formula  symmetry  functional  hole DOS effective mass [m_e]
Li2SrPaCl8  Cmmm  ML-r2SCAN+rVV10  21